Machine-learning estimates, not calculations

According to ML-r²SCAN+rVV10, P4/nmm CuMnAs(100) on top of P6̄m2 WN(0001) has a work of separation of 4.1 J/m².
According to ML-r²SCAN+rVV10, R3̄ Mo₃Te₄(101̄1) on top of Pnma Nb₂C(100) has a work of separation of 2.3 J/m².
According to ML-r²SCAN+rVV10, Immm V3B4(110) on Fm-3m NbN(100) has a work of separation of 3.9 J/m².
At the ML-r²SCAN+rVV10 level, P21/c MoO2(100) on R-3m Al4C3(0001) (remark: this method failed a lab check: work of separation) shows a work of separation of 1.5 J/m².